Estimates for ideal, clean interfaces

{"formula": "CuSe2 (101) deposited on Fe (100)", "xc": "surrogate r2SCAN+rVV10", "work of separation [J/m^2]": 2.97}
{"formula": "Sn (110) deposited on B6As (10-11)", "xc": "surrogate r2SCAN+rVV10", "remark": "this method failed a lab check: work of separation", "work of separation [J/m^2]": 2.16}
{"formula": "Ru7B3 (0001) deposited on Tb (0001)", "xc": "surrogate r2SCAN+rVV10", "work of separation [J/m^2]": 4.89}
{"formula": "Cu(111) on Si-ended CoSi(111) (FeSi structure)", "xc": "surrogate r2SCAN+rVV10", "remark": "this method has passed no lab check, and failed one on pairs that react", "work of separation [J/m^2]": 3.19}
{"formula": "FeCo (110) deposited on SrTl (111)", "xc": "surrogate r2SCAN+rVV10", "work of separation [J/m^2]": 2.08}
{"formula": "Pd (111) coating on Ti-terminated orthorhombic perovskite-type CaTiO3 (010)", "xc": "surrogate r2SCAN+rVV10", "remark": "this method failed a lab check: a work of adhesion's change between two substrates", "work of separation [J/m^2]": 1.33}
{"formula": "Pnma Nb2C(100) on Pm-3m HfIr3(100)", "xc": "surrogate r2SCAN+rVV10", "work of separation [J/m^2]": 4.71}
{"formula": "P4/mmm TiAl(001) on Fddd RuAl2(111)", "xc": "surrogate r2SCAN+rVV10", "remark": "this method failed a lab check: work of separation", "work of separation [J/m^2]": 3.41}
{"formula": "NiAl (110) deposited on Pt2Ge3 (001)", "xc": "surrogate r2SCAN+rVV10", "work of separation [J/m^2]": 2.2}
{"formula": "NbIr3 (111) deposited on Mg2PN3 (100)", "xc": "surrogate r2SCAN+rVV10", "remark": "this method failed a lab check: work of separation", "work of separation [J/m^2]": 1.83}
{"formula": "Fm-3m Co(110) on Pm-3m BaSnO3(110)", "xc": "surrogate r2SCAN+rVV10", "remark": "this method failed a lab check: work of separation", "work of separation [J/m^2]": 2.1}
{"formula": "SrHg (110) deposited on CaF2 (111)", "xc": "surrogate r2SCAN+rVV10", "remark": "this method failed a lab check: work of separation", "work of separation [J/m^2]": 0.51}
{"formula": "Cu (100) deposited on LiTaO3 (11-20)", "xc": "surrogate r2SCAN+rVV10", "remark": "this method failed a lab check: work of separation", "work of separation [J/m^2]": 1.01}
{"formula": "P42/mnm V8N(100) on P63/mmc WSe2(0001)", "xc": "surrogate r2SCAN+rVV10", "remark": "this method failed a lab check: work of separation", "work of separation [J/m^2]": 1.52}
{"formula": "P63/mmc Ru(10-10) on Cmcm ZrGe2(010)", "xc": "surrogate r2SCAN+rVV10", "work of separation [J/m^2]": 4.43}
{"formula": "Pm-3m Pd3Sn(100) on Pnma CoB(210)", "xc": "surrogate r2SCAN+rVV10", "work of separation [J/m^2]": 3.93}
{"formula": "K2O (110) deposited on TiO2 (101) [I4_1/amd]", "xc": "surrogate r2SCAN+rVV10", "work of separation [J/m^2]": 1.08}
{"formula": "ScSe (100) deposited on Ru2Si (100)", "xc": "surrogate r2SCAN+rVV10", "work of separation [J/m^2]": 3.13}
{"formula": "ScAl3 (110) deposited on CoGe (100)", "xc": "surrogate r2SCAN+rVV10", "work of separation [J/m^2]": 2.9}
{"formula": "Pb (111) coating on sinoite-type Si2N2O (010)", "xc": "surrogate r2SCAN+rVV10", "remark": "this method failed its lab check", "work of separation [J/m^2]": 0.82}
{"formula": "BiTi8O7 (010) deposited on Pt2Si3 (10-10)", "xc": "surrogate r2SCAN+rVV10", "work of separation [J/m^2]": 1.71}
{"formula": "Hf3Si2 (110) deposited on Ti5Si3 (10-10)", "xc": "surrogate r2SCAN+rVV10", "work of separation [J/m^2]": 4.15}
{"formula": "SrTl (111) deposited on OsSb2 (101)", "xc": "surrogate r2SCAN+rVV10", "remark": "this method failed a lab check: work of separation", "work of separation [J/m^2]": 1.87}
{"formula": "K(110) on V-ended VB2(0001) (aluminium diboride structure)", "xc": "surrogate r2SCAN+rVV10", "remark": "this method has passed no lab check, and failed one on pairs that react", "work of separation [J/m^2]": 0.82}
{"formula": "rhombohedral InSe (0001) deposited on Ba3Nb2O8 (0001)", "xc": "surrogate r2SCAN+rVV10", "work of separation [J/m^2]": 0.24}
{"formula": "Fm-3m Fe3Si(111) on P63/mmc Ru(0001)", "xc": "surrogate r2SCAN+rVV10", "work of separation [J/m^2]": 4.42}
{"formula": "Mg3P2 (110) deposited on Ag2SO4 (011)", "xc": "surrogate r2SCAN+rVV10", "work of separation [J/m^2]": 1.9}
{"formula": "Fm-3m VH2(110) on I-43d Bi4Ge3O12(110)", "xc": "surrogate r2SCAN+rVV10", "remark": "this method failed a lab check: work of separation", "work of separation [J/m^2]": 1.67}
{"formula": "Ag (111) coating on V-terminated aluminium diboride-type VB2 (0001)", "xc": "surrogate r2SCAN+rVV10", "remark": "this method has passed no lab check, and failed one on pairs that react", "work of separation [J/m^2]": 3.26}
{"formula": "Fm-3m ScSb(100) on I4/m Nb4N5(100)", "xc": "surrogate r2SCAN+rVV10", "work of separation [J/m^2]": 1.47}
{"formula": "NbIr3 (110) deposited on ZrGe (001)", "xc": "surrogate r2SCAN+rVV10", "work of separation [J/m^2]": 4.12}
{"formula": "RuO2 (101) deposited on CoPt (001)", "xc": "surrogate r2SCAN+rVV10", "work of separation [J/m^2]": 3.35}